Predictions of a model fitted to DFT for real and hypothetical materials.

rhombohedral IrMn2SrTa2Zr2 [R-3m] | ML-DFT-r2SCAN | lowest Drude plasma frequency: 1.17 eV